# Predictions of a model fitted to DFT for possibly hypothetical materials (not simulated directly)

ZrSe3(001)/SrSnO3(010) interface, coincidence cell 2 by ML-r2SCAN+rVV10 with HSE06 band edges → valence band offset of ZrSe3 with respect to SrSnO3 0.71 eV
Fm-3m CaF2(110) on Cmc21 Sr2Nb2O7(010) by ML-r2SCAN+rVV10 with HSE06 band edges → valence band offset of CaF2 with respect to Sr2Nb2O7 -1.99 eV
CaMg2Sb2(0001)/rhombohedral Al2O3(01-12) interface, coincidence cell 3 by ML-r2SCAN+rVV10 with HSE06 band edges → valence band offset of CaMg2Sb2 with respect to Al2O3 4.66 eV
R-3c Al2O3(01-12) on P-3m1 CaI2(0001) by ML-r2SCAN+rVV10 with HSE06 band edges → valence band offset of Al2O3 with respect to CaI2 -1.09 eV